{"compound": "Ba3BO3As", "space_group": "P63/mmc", "system": "bromine interstitial, under the most favorable growth conditions for the defect", "method": "ML-r2SCAN with HSE06 band edges", "remark": "further charges may be stable", "E_form (E_F at midgap) [eV]": 2.28}
{"compound": "cubic Ca (100)/orthorhombic GdAlO3 (100) junction, lattice match 2", "method": "ML-r2SCAN+rVV10", "remark": "this method failed a lab check", "W_sep [J m⁻²]": 1.32}